Surrogate-model predictions

We ran estimated r²SCAN+rVV10 on Ho (101̄0) on a Nb₄N₅ (100) substrate and found that its work of interfacial separation is 3.7 J m-2. When P21/c Co2Al9(001) on Pm-3m VRh3(100) is calculated with estimated r²SCAN+rVV10, the work of interfacial separation is 6 J m-2. When Au (100) on an AuI (001) substrate is calculated with estimated r²SCAN+rVV10 (remark: this method failed a lab check: work of separation), the work of interfacial separation is 0.5 J m-2. When I4/mmm WSi2(110) on Pm-3m TiRe(110) is calculated with estimated r²SCAN+rVV10, the work of interfacial separation is 5.3 J m-2. We ran estimated r²SCAN+rVV10 on IrGe (001) on a MnS (100) substrate (remark: this method failed a lab check: work of separation) and found that its work of interfacial separation is 1.1 J m-2. When SnSb₂Te₄ (0001) on a LaSeF (0001) substrate is calculated with estimated r²SCAN+rVV10, the work of interfacial separation is 0.3 J m-2. We ran estimated r²SCAN+rVV10 on NbO (100) on a cubic TaN (100) substrate and found that its work of interfacial separation is 4.7 J m-2. We ran estimated r²SCAN+rVV10 on Cmcm ScGe(001) on P-3m1 Co2AlSi2(0001) and found that its work of interfacial separation is 2.5 J m-2. We ran estimated r²SCAN+rVV10 on TmAu (110) on a MoB₂ (101̄4) substrate and found that its work of interfacial separation is 2.8 J m-2. We ran estimated r²SCAN+rVV10 on Na(110) on C(001) (diamond structure) (remark: this method failed its lab check) and found that its work of separation (WoS) is 1.2 J m-2. We ran estimated r²SCAN+rVV10 on Cc Cu2GeS3(010) on Ia-3 Y2O3(110) and found that its work of interfacial separation is 1.5 J m-2. When Ir (100) on a SnSe₂ (0001) substrate is calculated with estimated r²SCAN+rVV10 (remark: this method failed a lab check: work of separation), the work of interfacial separation is 2.8 J m-2. When Ta₂Si (101) on a CaZn₂As₂ (101̄1) substrate is calculated with estimated r²SCAN+rVV10 (remark: this method failed a lab check: work of separation), the work of interfacial separation is 2 J m-2. We ran estimated r²SCAN+rVV10 on RuAl (100) on a KAs (001) substrate (remark: this method failed a lab check: work of separation) and found that its work of interfacial separation is 1.9 J m-2. When cubic TaN (100) on a Ba₄As₂O (001) substrate is calculated with estimated r²SCAN+rVV10 (remark: this method failed a lab check: work of separation), the work of interfacial separation is 1.2 J m-2. When Pbcn V2C(110) on C2/c LiTa3O8(110) is calculated with estimated r²SCAN+rVV10 (remark: this method failed a lab check: work of separation), the work of interfacial separation is 2.7 J m-2. We ran estimated r²SCAN+rVV10 on I4/mmm HfH2(101) on I4/mmm NbGa3(001) and found that its work of interfacial separation is 2.6 J m-2. When Ti (101̄1) on a ZrRh₃ (110) substrate is calculated with estimated r²SCAN+rVV10, the work of interfacial separation is 5.7 J m-2. When VNi₃ (001) on a Li (111) substrate is calculated with estimated r²SCAN+rVV10, the work of interfacial separation is 2.5 J m-2. We ran estimated r²SCAN+rVV10 on hexagonal MoS₂ (0001) on a Bi₁₂SiO₂₀ (110) substrate and found that its work of interfacial separation is 0.3 J m-2. We ran estimated r²SCAN+rVV10 on Pt₂Te₃ (0001) on a PtS (101) substrate (remark: this method failed a lab check: work of separation) and found that its work of interfacial separation is 0.6 J m-2. We ran estimated r²SCAN+rVV10 on Pm-3m ZrIr3(111) on P63/mmc Ti2InN(0001) and found that its work of interfacial separation is 5.7 J m-2. We ran estimated r²SCAN+rVV10 on V₂B₃ (111) on a Li (110) substrate and found that its work of interfacial separation is 2.3 J m-2. We ran estimated r²SCAN+rVV10 on P21/m ZrSe3(001) on R-3m Sr3P2O8(0001) and found that its work of interfacial separation is 0.3 J m-2.